Machine-learning estimates, not calculations

Ca₃SnO(100) [Pm3̄m] with a B(112̄0) [R3̄m] overlayer by estimated r2SCAN+rVV10 -> work of separation (WoS) 1.25 J m⁻²
I-42d CuInTe2(110) on R-3m TlBiS2(10-14) by estimated r2SCAN+rVV10 -> work of separation (WoS) 0.5 J m⁻²
P213 RhSi(100) on P63/mmc Ru(0001) by estimated r2SCAN+rVV10 -> work of separation (WoS) 4.12 J m⁻²
Ca₂SnO₄(010) [Pbam] with a Ba₅Nb₄O₁₅(0001) [P3̄m1] overlayer by estimated r2SCAN+rVV10 -> work of separation (WoS) 1.01 J m⁻²
Re(0001) on NaF(001) (rock salt structure) by estimated r2SCAN+rVV10 (remark: this method failed a lab check: a work of adhesion's change between two substrates) -> interfacial cleavage energy 0.41 J m⁻²
Ba₂BiSbO₆(101̄4) [R3̄] with a ZrCoBi(110) [F4̄3m] overlayer by estimated r2SCAN+rVV10 -> work of separation (WoS) 2.08 J m⁻²
V(110)/C-terminated antiperovskite-type Ti₃AlC(111) interface by estimated r2SCAN+rVV10 (remark: this method has passed no lab check, and failed one on pairs that react) -> interfacial cleavage energy 5.46 J m⁻²
CuTe(001) [Pmmn] with a BaMoO₃(100) [Pm3̄m] overlayer by estimated r2SCAN+rVV10 -> work of separation (WoS) 1.04 J m⁻²
LaZn(100) [Pm3̄m] with a Rh₂P(100) [Fm3̄m] overlayer by estimated r2SCAN+rVV10 -> work of separation (WoS) 4.59 J m⁻²
Fm-3m Cu(110) on I41/a SrZnF4(112) by estimated r2SCAN+rVV10 (remark: this method failed a lab check: work of separation) -> work of separation (WoS) 0.86 J m⁻²
CsO(010) [Immm] with a Sn₂S₃(101) [Pnma] overlayer by estimated r2SCAN+rVV10 -> work of separation (WoS) 0.34 J m⁻²
Pm-3m LuMg(100) on P63/mmc Ti2GaN(0001) by estimated r2SCAN+rVV10 -> work of separation (WoS) 3.03 J m⁻²
ZrN(100) [Fm3̄m] with a HgIn(011̄2) [R3̄m] overlayer by estimated r2SCAN+rVV10 -> work of separation (WoS) 1.4 J m⁻²
P63/mmc Ti3Al(20-21) on P42/mnm TaO2(110) by estimated r2SCAN+rVV10 -> work of separation (WoS) 3.22 J m⁻²
P63/mcm Zr5Si3(10-10) on I4/mcm TiSb2(101) by estimated r2SCAN+rVV10 -> work of separation (WoS) 2.9 J m⁻²
AgCu₂PS₄(010) [Pmn2₁] with a Ti₂GaN(0001) [P6₃/mmc] overlayer by estimated r2SCAN+rVV10 (remark: this method failed a lab check: work of separation) -> work of separation (WoS) 3.51 J m⁻²
CdCN₂(011̄2) [R3̄m] with a SiSe₂(110) [Ibam] overlayer by estimated r2SCAN+rVV10 -> work of separation (WoS) 0.26 J m⁻²
F-43m GaP(100) on Cmc21 HfGeTe4(010) by estimated r2SCAN+rVV10 -> work of separation (WoS) 0.28 J m⁻²
BaF₂(111) [Fm3̄m] with a HoTl(110) [Pm3̄m] overlayer by estimated r2SCAN+rVV10 (remark: this method failed a lab check: work of separation) -> work of separation (WoS) 0.8 J m⁻²
Fdd2 Ba3P4(100) on I41/amd Mg2NF(001) by estimated r2SCAN+rVV10 -> work of separation (WoS) 0.78 J m⁻²
BaPd(010) [Cmcm] with a Nb₄N₅(100) [I4/m] overlayer by estimated r2SCAN+rVV10 -> work of separation (WoS) 1.59 J m⁻²
Ir₄Si₅(100) [P2₁/m] with a MoO₂(100) [P4₂/mnm] overlayer by estimated r2SCAN+rVV10 -> work of separation (WoS) 1.48 J m⁻²
Fd-3m YIr2(100) on P63/mmc AuSn(0001) by estimated r2SCAN+rVV10 -> work of separation (WoS) 3.29 J m⁻²
Ir(111)/anti-CdI2-type Ta₂C(011̄1) interface by estimated r2SCAN+rVV10 (remark: this method has passed no lab check, and failed one on pairs that react) -> interfacial cleavage energy 5.01 J m⁻²